ZrTlFe3I8Br7 in P-1 by ML-r2SCAN+rVV10 (remark: without LO-TO splitting) => maximum zone-center phonon frequency (no LO-TO splitting) 291 1/cm
P63/mmc La(0001) on Immm CsS(011) by ML-r2SCAN+rVV10 (remark: this method failed a lab check) => work per unit area to separate the interface into two free surfaces 1.27 J m-2